Machine-learning estimates, not calculations

At the surrogate r²SCAN+rVV10 level, P42/mnm TaO2(110) on P63/mmc Be(10-10) shows a work of separation of 1.7 J m-2.